# A fitted model's guesses for real and hypothetical materials (not calculations)

- strontium magnesium tungstate (space group C2/m): ML-r²SCAN hole mass 2.22 m_e
- La5CaAg4 (space group P4/mmm): ML-r²SCAN plasma frequency 3.37 eV